Estimates for ideal, clean interfaces

formula  method  remark  result
P-4m2 AlInAs2(100) [zincblende (110)] on Pm-3m Ca3PN(110)  estimated r2SCAN+rVV10  -  work of interfacial separation 0.92 J/m²
film of YNi2(100) (Fd-3m) on Ir(110) (Fm-3m)  estimated r2SCAN+rVV10  -  work of interfacial separation 4.64 J/m²
film of GeO2(110) (P4_2/mnm) on BeTe(110) (F-43m)  estimated r2SCAN+rVV10  -  work of interfacial separation 0.56 J/m²
film of YbHg(111) (Pm-3m) on In(001) (I4/mmm)  estimated r2SCAN+rVV10  -  work of interfacial separation 1.68 J/m²
film of ScPd3(111) (Pm-3m) on Tl2PtCl6(100) (Fm-3m)  estimated r2SCAN+rVV10  this method failed a lab check: work of separation  work of interfacial separation 0.87 J/m²
R-3c CaCO3(10-11) on Pbam Pb3O4(110)  estimated r2SCAN+rVV10  -  work of interfacial separation 0.62 J/m²
film of Pt(100) (Fm-3m) on MnF2(101) (P4_2/mnm)  estimated r2SCAN+rVV10  this method failed a lab check: work of separation  work of interfacial separation 0.71 J/m²
film of Cr2AlC(10-10) (P6_3/mmc) on TiN(100) (Fm-3m)  estimated r2SCAN+rVV10  -  work of interfacial separation 1.27 J/m²
film of RbLuSe2(0001) (R-3m) on Ba2ZnBi2(110) (Ibam)  estimated r2SCAN+rVV10  -  work of interfacial separation 0.6 J/m²
film of BaMoO3(111) (Pm-3m) on SrGeTeO6(0001) (P312)  estimated r2SCAN+rVV10  this method failed a lab check: work of separation  work of interfacial separation 1.53 J/m²
film of Ra(100) (Im-3m) on Ta5B6(010) (Cmmm)  estimated r2SCAN+rVV10  -  work of interfacial separation 1.65 J/m²
film of RbDyS2(0001) (R-3m) on Bi2O2Se(112) (I4/mmm)  estimated r2SCAN+rVV10  -  work of interfacial separation 0.42 J/m²
R-3c Ti2O3(01-12) on P-421c Pd4Se(001)  estimated r2SCAN+rVV10  -  work of interfacial separation 2.54 J/m²
film of BeO(11-20) (P6_3mc) on YPtSb(110) (F-43m)  estimated r2SCAN+rVV10  -  work of interfacial separation 0.63 J/m²
I4/mmm Th2N2Te(101) on Fm-3m AgBr(111)  estimated r2SCAN+rVV10  -  work of interfacial separation 1.42 J/m²
film of TiRe(111) (Pm-3m) on Mo(111) (Im-3m)  estimated r2SCAN+rVV10  -  work of interfacial separation 7.94 J/m²
film of LuIr2(110) (Fd-3m) on Si2N2O(110) (Cmc2_1)  estimated r2SCAN+rVV10  this method failed a lab check: work of separation  work of interfacial separation 2.39 J/m²
interface between W(110) and VB(111)  estimated r2SCAN+rVV10  this method has passed no lab check, and failed one on pairs that react  work of separation (WoS) 5.46 J/m²
P-6m2 TaN(10-10) on P63/mmc PdTe(10-10)  estimated r2SCAN+rVV10  -  work of interfacial separation 0.58 J/m²
film of Ni(111) (Fm-3m) on PtSi(011) (Pnma)  estimated r2SCAN+rVV10  -  work of interfacial separation 3.46 J/m²
film of Cu3Al(021) (Pmmn) on Cs2S(001) (Pnma)  estimated r2SCAN+rVV10  this method failed a lab check: work of separation  work of interfacial separation 0.78 J/m²
Ta(110) on Mo-ended Mo3Si(001) (A15 structure)  estimated r2SCAN+rVV10  this method has passed no lab check, and failed one on pairs that react  work of separation (WoS) 4.53 J/m²
film of ThN(100) (Fm-3m) on Cu2CdGeTe4(110) (I-42m)  estimated r2SCAN+rVV10  this method failed a lab check: work of separation  work of interfacial separation 1.87 J/m²
P213 FeSi(110) on P63/mmc BN(0001)  estimated r2SCAN+rVV10  -  work of interfacial separation 0.37 J/m²